Calculated results with some random noise added

α-Al2O3, Y replacing an Al atom beside substitutional N on the O sublattice / approximate HSE06 (remark: the host may rearrange around N_O–Y_Al(+3)) / transition level above valence band (+3/+1): 1.26 eV